Estimates for ideal, clean interfaces

1. face-centered cubic Pt(111) on a pyrite CuS2(100) substrate: ML-estimated r2SCAN+rVV10 work of separation 1.9 J/m²